Output of a DFT surrogate for possibly hypothetical materials

Q: What does ML-HSE give for PdSr2Sb (space group P2_1/m, No. 11)?
A: The estimated band gap is 0.00 eV.